Crystal; Functional; Remark; Predicted bandgap without tail states [eV]
non-crystalline As22Si11Se67; ML-r2SCAN+D3; a learned potential made the glass; 1.87